Surrogate-model predictions

ZrSiS(001) [P4/nmm] on top of ZnO₂H₂(001) [P2₁2₁2₁]
functional: estimated r²SCAN+rVV10
remark: this method failed a lab check: work of separation
ideal work of separation (W_sep): 0.82 J/m2

ZrRh₃(111) [Pm-3m] on top of Ta₂C(01-11) [P-3m1]
functional: estimated r²SCAN+rVV10
ideal work of separation (W_sep): 4.31 J/m2

Pm-3m YPd3(110) on P63/mcm Hf5Ge3(10-10)
functional: estimated r²SCAN+rVV10
ideal work of separation (W_sep): 4.26 J/m2

MgTe(10-10) [P6₃mc] on top of AgScO₂(01-12) [R-3m]
functional: estimated r²SCAN+rVV10
ideal work of separation (W_sep): 0.66 J/m2

Au(111) [Fm-3m] on top of MoN(10-11) [P6₃mc]
functional: estimated r²SCAN+rVV10
ideal work of separation (W_sep): 2.39 J/m2

LaMg₃(111) [Fm-3m] on top of ScSe(100) [Fm-3m]
functional: estimated r²SCAN+rVV10
ideal work of separation (W_sep): 0.98 J/m2

YAg(111) [Pm-3m] on top of Nb(100) [Im-3m]
functional: estimated r²SCAN+rVV10
ideal work of separation (W_sep): 2.7 J/m2

CaMg₂As₂(0001) [P-3m1] on top of C(111) [Fd-3m]
functional: estimated r²SCAN+rVV10
ideal work of separation (W_sep): 1.84 J/m2

Zr₃Te(110) [I-4] on top of Ba₃V₂O₈(01-12) [R-3m]
functional: estimated r²SCAN+rVV10
remark: this method failed a lab check: work of separation
ideal work of separation (W_sep): 1.56 J/m2

P-6m2 WN(0001) on I-42d CuGaSe2(103)
functional: estimated r²SCAN+rVV10
remark: this method failed a lab check: work of separation
ideal work of separation (W_sep): 2.73 J/m2

KBr(110) [Fm-3m] on top of BaZnOS(110) [Cmcm]
functional: estimated r²SCAN+rVV10
ideal work of separation (W_sep): 0.68 J/m2

LaPb₃(111) [Pm-3m] on top of MoB₂(10-11) [R-3m]
functional: estimated r²SCAN+rVV10
ideal work of separation (W_sep): 2.53 J/m2

Ni₃Se₂(01-12) [R32] on top of TmNiSb(100) [F-43m]
functional: estimated r²SCAN+rVV10
remark: this method failed a lab check: work of separation
ideal work of separation (W_sep): 1.66 J/m2

Pnma TiB(101) on Pm-3m TmAu(110)
functional: estimated r²SCAN+rVV10
ideal work of separation (W_sep): 2.95 J/m2

Pt(111) [Fm-3m] on top of MgAg(111) [Pm-3m]
functional: estimated r²SCAN+rVV10
ideal work of separation (W_sep): 3.18 J/m2

RbCaF₃(100) [Pm-3m] on top of GeAsSe(001) [Pnna]
functional: estimated r²SCAN+rVV10
ideal work of separation (W_sep): 0.24 J/m2